{"compound": "Sr2YSe3", "space_group": "P-3m1", "method": "ML-r2SCAN+rVV10", "bulk modulus B [GPa]": 58}
{"compound": "orthorhombic Cs2ScAl3Tl4F24", "space_group": "Cmcm", "method": "ML-r2SCAN", "bulk modulus B [GPa]": 42}
{"compound": "crystalline Mo3YN4 gate electrode on a-HfO2, with 7 interfacial O atoms per nm²", "method": "ML-r2SCAN", "remark": "a learned potential made the glass; this method failed a lab check", "effective work function [eV]": 4.7}
{"compound": "glassy In14.3Sn11.8Zr9.6O64.3", "method": "ML-r2SCAN+rVV10", "remark": "a learned potential made the glass", "Young's modulus [GPa]": 121}
{"compound": "tetragonal Os4Al7Ge", "space_group": "P4mm", "system": "(110) slab", "method": "ML-r2SCAN", "vacuum work function [eV]": 4.6}
{"compound": "fcc palladium", "system": "dilute limit of Ti doping", "method": "ML-r2SCAN", "heat of solution ΔH_sol from the pure element [eV]": -3.2}
{"compound": "hexagonal Sr3Co(MgAs)3", "space_group": "P63/m", "system": "(10-10) slab, from the bulk band edges", "method": "ML-HSE06", "ionization potential [eV]": 2.8}
{"compound": "trigonal SrPr2Mn2Cu2O9", "space_group": "P-3m1", "method": "ML-r2SCAN+U", "bulk modulus B [GPa]": 159}
{"compound": "Ag5In4Be", "space_group": "P1", "method": "ML-r2SCAN", "plasma frequency [eV]": 6.2}
{"compound": "Sb2Se3(100) deposited on Mg3P2(110)", "method": "ML-r2SCAN+rVV10", "remark": "this method failed a lab check", "work of separation per unit area [J/m^2]": 0.6}
{"compound": "Ti3Sb/InGaP2(110)", "method": "ML-r2SCAN", "interfacial energy γ [J/m^2]": -0.5}
{"compound": "Pb2ZrTiO6(100) [perovskite (110)] grown on IrAs3(110)", "method": "ML-r2SCAN+rVV10 with HSE06 band edges", "valence-band edge of Pb2ZrTiO6 above that of IrAs3 [eV]": -2.7}
{"compound": "triclinic copper(II) trifluoromethanesulfonate (CuC2S2O6F6)", "space_group": "P-1", "method": "ML-HSE06", "high-frequency dielectric constant": 2.2}
{"compound": "tetragonal ordered Mg0.25Zn0.75S", "space_group": "I-42m", "system": "indium atom occupying a magnesium lattice site (InMg), under the most favorable growth conditions for the defect", "method": "ML-r2SCAN with HSE06 band edges", "remark": "further charges may be stable", "E_form (EF at midgap) [eV]": -0.1}
{"compound": "rhombohedral HgMnSn2O6", "space_group": "R3", "method": "ML-r2SCAN+U", "shear modulus μ [GPa]": 46}
{"compound": "film of Pb(111) on Sr-terminated SrZrO3(101)", "method": "ML-r2SCAN+rVV10 with HSE06 band edges", "Ec − EF at the interface [eV]": 2.2}
{"compound": "body-centered cubic W(100)/Cu2MgSiS4(110)", "method": "ML-r2SCAN+rVV10 with HSE06 band edges", "remark": "this method failed a lab check", "Ec − EF at the interface [eV]": 1.6}
{"compound": "trigonal SnSbTe", "space_group": "P-3m1", "method": "ML-r2SCAN+rVV10", "bulk modulus B [GPa]": 31}
{"compound": "rhombohedral SrZr4(AsO4)6", "space_group": "R-3", "method": "ML-r2SCAN", "ε(0)": 12}
{"compound": "orthorhombic lithium orthogermanate (Li4GeO4)", "space_group": "Cmcm", "system": "nitrogen atom occupying an oxygen lattice site (NO)", "method": "ML-r2SCAN with HSE06 band edges", "remark": "further charges may be stable", "ε(0/−) − Ev [eV]": 3.2}
{"compound": "amorphous Ge27As22P8Te43", "method": "ML-r2SCAN+rVV10", "remark": "a learned potential made the glass", "Young's modulus [GPa]": 26}
{"compound": "rhombohedral Na3MoO3Cl3", "space_group": "R3", "method": "ML-HSE06", "high-frequency dielectric constant": 2.6}
{"compound": "In0.125Ga0.875As0.9375P0.0625/InP on InAs(001)", "method": "ML-HSE06 with spin–orbit coupling", "remark": "this method failed a lab check", "conduction-band edge of InP above that of In0.125Ga0.875As0.9375P0.0625 [eV]": 0.3}
{"compound": "orthorhombic Tb4NiGa8", "space_group": "Pmm2", "method": "ML-r2SCAN+rVV10", "shear modulus μ [GPa]": 55}